These calculated values have been blurred a little, so none is exact

Crystal, Space group, Case, Theory, Remark, Result
Si, -, Li–In defect pair (Li_i–In_Si), approximate HSE, -, association energy (> 0 is attractive) for neutral pair from neutral constituents 1.6 eV
baddeleyite-type HfO2, -, Ti–Al defect pair (Ti_Hf–Al_Hf), approximate HSE, -, association energy (> 0 is attractive) for (Al_Hf–Ti_Hf)^{2-} from Al_Hf^{-} + Ti_Hf^{-} -0.49 eV
zinc-blende GaAs, F-43m, As on Ga's site next to a vacancy of Ga, approximate HSE, As_Ga–v_Ga can rearrange into a lower defect; v_Ga can rearrange into a lower defect, association energy (> 0 is attractive) for neutral pair from neutral constituents 1.31 eV
alpha-Al2O3, R-3c, vacancy of Al next to interstitial H, approximate HSE, v_Al can rearrange into a lower defect, association energy (> 0 is attractive) for (Vac_Al–H_i)^{2-} from Vac_Al^{3-} + H_i^{+} 2.88 eV
wurtzite GaN, P63mc, O on N's site next to P on N's site, approximate HSE, -, association energy (> 0 is attractive) for (O_N–P_N)^{+} from O_N^{+} + P_N^{0} -0.08 eV
4H-CSi, "P63mc, hexagonal", N–P defect pair (N_i–P_Si), approximate HSE, N_i can rearrange into a lower defect, association energy (> 0 is attractive) for (P_Si–N_i)^{0} from P_Si^{+} + N_i^{-} 0.68 eV
Ge, -, O–As defect pair (O_i–As_Ge), approximate HSE, -, association energy (> 0 is attractive) for neutral pair from neutral constituents 0.06 eV
cubic Sc2O3, Ia-3, Si on Sc's site next to Zr on Sc's site, approximate HSE, -, association energy (> 0 is attractive) for (Si_Sc–Zr_Sc)^{0} from Si_Sc^{-} + Zr_Sc^{+} 0.54 eV